Surrogate-model predictions

Compound, Space group, Case, Method, Migration barrier [eV]
titanium dioxide, No. 141, "Te_i diffusion, anatase, doubly positive", ML-predicted r2SCAN, 1.24
InGaAs2, P-4m2, "W migration by the interstitial mechanism, ordered zinc-blende, charge +2", surrogate HSE06, 1.1
alumina, No. 12, "Ru_i diffusion, θ-phase, net charge 0", ML-HSE06, 0.68
zinc sulfide, No. 216, "vacancy-mediated arsenic diffusion on the zinc sublattice, zinc-blende, doubly negative", ML-r2SCAN, 1.77